Surrogate-model predictions

Task: estimate the ML-predicted r²SCAN+rVV10 result for K₃OI(100)/BaO(100).
Answer: work of separation 0.87 J m-2